Calculated results with some random noise added

| formula | symmetry | case | theory | remark | result |
|---|---|---|---|---|---|
| monoclinic HfO2 | - | magnesium at a hafnium site next to substitutional sulfur on the oxygen sublattice | approximate HSE06 | Mg_Hf–S_O(+6) may not be converged; the host may rearrange around S_O(+6); S_O(+6) may not be converged | association energy for Mg_Hf(0) + S_O(+6) → Mg_Hf–S_O(+6) 3.77 eV |
| monoclinic ZrO2 | P21/c | Al_Zr-Sr_Zr pair | approximate HSE06 | the host may rearrange around Al_Zr–Sr_Zr(-1) | transition level for -1/-3 relative to the VBM 2.2 eV |
| α-quartz SiO2 | - | As on Si's site next to Ga on Si's site | approximate HSE06 | - | ε(0/-2) referenced to the valence band edge 5.46 eV |
| wurtzite GaN | - | nearest-neighbour pair of a single Mn atom replacing Ga and C occupying one N site | approximate HSE06 | - | binding energy of the pair in charge state +1 1.27 eV |
| HfZrO4 | Pc | Ta at a Hf site beside Mg on the Hf site, an ordered alloy | approximate HSE06 | the host may rearrange around Mg_Hf–Ta_Hf(+2); the host may rearrange around Mg_Hf–Ta_Hf(+1) | +2/+1 charge-state transition energy above the VBM 0.45 eV |
| quartz-type GeO2 | - | +4 state of mobile interstitial Ti | approximate r2SCAN | - | migration barrier (along [0 0 1]) 1.43 eV |
| α-Al2O3 | - | S interstitial, q = +2 | approximate r2SCAN | - | hopping barrier for long-range diffusion (in all three dimensions) 2.43 eV |
| 4H-SiC | - | Cl at a C site next to P replacing a Si atom | approximate HSE06 | - | binding energy associated with Cl_C(+1) + P_Si(+1) → Cl_C–P_Si(+2) 0.54 eV |
| cubic Sc2O3 | Ia-3 | vacancy on the Sc sublattice as a nearest neighbour of the H interstitial | approximate HSE06 | the host may rearrange around v_Sc–H_i(+1) | transition level below conduction band (+1/0) 3.82 eV |
| diamond | - | S on C's site next to Sn on C's site | approximate HSE06 | - | binding energy evaluated at the valence band's top -0.94 eV |
| Si | - | Na in interstitial configuration in charge state +1, diamond-cubic | approximate r2SCAN | - | energy barrier for diffusion (excluding formation) (in all three dimensions) 0.73 eV |
| β-Si3N4 | - | Mg-on-Si substitution adjacent to interstitial O | approximate HSE06 | Mg_Si–O_i can rearrange into a lower defect | -1/-2 charge-state transition energy above the VBM 2.1 eV |